Surrogate-model predictions

{"formula": "ZrO2", "case": "C_O with a neighbouring V_O with charge +2, monoclinic", "xc": "surrogate r2SCAN", "migration barrier [eV]": 2.25}